Neural-network predictions for materials that may not exist.

AgInO2(01-12) covered by YCu5(10-10) by ML-r²SCAN+rVV10 with HSE06 band edges (remark: this method failed a lab check) -> electron injection barrier -0.22 eV